# ML estimates for real and hypothetical materials

We ran ML-DFT-r2SCAN on Ca₈PtAu₄ [#166] and found that its imaginary dielectric function ε2 (interband only) at 3 eV is 2.63.
We ran ML-DFT-r2SCAN on KTa₁₀NbO₂₈ [#2] (calculated at 300 K) and found that its specific-heat-weighted anharmonic phonon linewidth in percent of frequency is 3.63.
We ran ML-DFT-r2SCAN on LaMn₂P [#63] and found that its ΘD is 354 K.
When Cs₆Au₂Al [#69] is calculated with ML-r2SCAN+rVV10, the resistivity × MFP, worst axis is 64 ×10⁻¹⁶ Ω m².
We ran ML-r2SCAN with HSE06 band edges on the interface between Cu₂As and diamond(110) (remark: this method failed a lab check) and found that its Schottky barrier to the valence band is 1.19 eV.
When La₄Bi₂SbP [#10] is calculated with ML-r2SCAN+rVV10, the cohesive energy is 5.03 eV per atom.
When MnSnZnP₂ [#26] is calculated with ML-r2SCAN+rVV10, the saturation magnetic polarisation Js is 0.000 T.
When Sr3Ca2Hf5Cr5O30 [P-31c] is calculated with ML-DFT-r2SCAN, the largest local spin moment inside an integration sphere is 1.19 Bohr magnetons.
When Cu₁₂Ge₈Te₈As₄SeO₃ [#99] is calculated with ML-DFT-r2SCAN, the magnetization M is 0.000 μ_B/atom.
We ran ML-DFT-r2SCAN on ScAg₂ [#139] and found that its reflectance at a wavelength of 650 nm is 49.8 %.
We ran ML-r2SCAN+rVV10 on SnSe [#62] and found that its ν is 0.236.
When V₂TcB [#216] is calculated with ML-DFT-PBEsol, the modulus of elasticity in tension is 298 GPa.
When Ag₃RuS₈ [#1] is calculated with ML-DFT-r2SCAN, the product of resistivity and electron mean free path along the most favourable axis is 47.9 ×10⁻¹⁶ Ω m².
We ran ML-DFT-r2SCAN on Sc2Ni2Zn [C2/c] and found that its resistivity × MFP, worst axis is 23.2 ×10⁻¹⁶ Ω m².
When Rb₂PdF₄ [#123] is calculated with ML-DFT-r2SCAN, the mh* along c is 11.1 m0.
We ran ML-DFT-r2SCAN on LiCo₂AgPt₃O₁₀ [#65] and found that its ΘD is 398 K.